Formula  Symmetry  System  Theory  Remark  Result
RaCrIrO6  P-31c  -  ML-r²SCAN  -  conduction-band effective mass 5 m_0
NaBiMoO₄(SO₄)  I-4  -  ML-r²SCAN and r²SCAN+rVV10  -  clamped-ion dielectric permittivity ε(∞) 4.0
melt-quenched amorphous Hf₂₄.₅Zr₈.₄Ti₃.₇O₄₃.₇N₁₉.₇  -  -  ML-r²SCAN with HSE06's shift  a learned potential made the glass; this method failed a lab check  predicted Tauc gap energy E_T 3.3 eV
K5NaO2Cl2  Amm2  -  ML-HSE  -  predicted band gap 2.6 eV
A15 Cr₃Si (110) deposited on B2 TmTl (110)  -  -  ML-r²SCAN+rVV10  this method failed a lab check  work of separation W_sep 3.3 J m-2
interface between ErSi and 4H-SiC (000-1)  -  -  ML-r²SCAN with HSE06 band edges  this method failed a lab check; 4f levels left out  Schottky barrier height for electrons 2.2 eV
tetragonal HfH₂ (101) contact to trigonal CaMg₂Bi₂ (0001)  -  -  ML-r²SCAN+rVV10 with HSE06 band edges  this method failed a lab check  Schottky barrier height for electrons 0.4 eV
BaCu₂SnS₄  P3₁21  F dopant on a S site, growth conditions most conducive to defect formation  ML-r²SCAN with HSE06 band edges  further charges may be stable  formation energy ΔE_f with the Fermi level at the center of the bandgap 1.5 eV
interface of In₀.₀₆₂₅Al₀.₈₇₅Ga₀.₀₆₂₅N with Ga₀.₃₇₅Al₀.₆₂₅N (substrate: GaN(0001))  -  -  ML-HSE06 with spin–orbit coupling  this method failed a lab check  valence band discontinuity ΔE_v (positive if higher in In₀.₀₆₂₅Al₀.₈₇₅Ga₀.₀₆₂₅N) -0.1 eV
Ge0.875Sn0.125/GaAs0.8125P0.1875 on GaAs(001)  -  -  ML-HSE06 with spin–orbit coupling  this method failed a lab check  conduction band discontinuity ΔE_c (positive if higher in GaAs₀.₈₁₂₅P₀.₁₈₇₅) 0.2 eV
Rb₄ZnSb₂ (021)  Fdd2  from the bulk band edges  ML-r²SCAN+rVV10  -  ionization energy 2.4 eV
TaHfC₂ (10-14)  R-3m  -  ML-RPBE  -  RPBE adsorption energy of O 0.2 eV